{"compound": "Au5O6(LuO3)", "space_group": "Cmc21", "method": "ML-DFT-HSE06", "estimated E_gap [eV]": 2.5}
{"compound": "Al3 Ga1 Rh1 S7", "space_group": "I-4m2", "method": "ML-GW (G0W0@r²SCAN)", "estimated E_gap [eV]": 1.3}
{"compound": "Bi2 Te3", "space_group": "R-3m", "method": "ML-DFT-HSE06", "estimated E_gap [eV]": 0.8}
{"compound": "Ag2 O13 Ti6", "space_group": "C2/m", "method": "ML-DFT-HSE06", "estimated E_gap [eV]": 3.3}
{"compound": "Al1 Cd1 Cu1 Te3", "space_group": "I-42d", "method": "ML-DFT-HSE06", "estimated E_gap [eV]": 1.9}
{"compound": "Cu2 F2 Mo1 O4", "space_group": "P-1", "method": "ML-DFT-HSE06", "estimated E_gap [eV]": 3.7}
{"compound": "Rb2 Se2 Zn1", "space_group": "Ibam", "method": "ML-DFT-HSE06", "estimated E_gap [eV]": 3.2}
{"compound": "Ag3 In9 Lu2 Se19 Tl2", "space_group": "Pc", "method": "ML-DFT-HSE06", "estimated E_gap [eV]": 1.9}
{"compound": "Al3 Np2 O6", "space_group": "I-43m", "method": "ML-DFT-HSE06", "estimated E_gap [eV]": 0.1}
{"compound": "C10H15ClN4OSZn", "space_group": "P-1", "method": "ML-DFT-HSE06", "estimated E_gap [eV]": 3.9}
{"compound": "NiFe2SiO6", "space_group": "P21/c", "method": "ML-DFT-HSE06", "estimated E_gap [eV]": 3.3}
{"compound": "Ba2MnAl2Au2Se7", "space_group": "Cmcm", "method": "ML-HSE06+D3", "estimated E_gap [eV]": 2.1}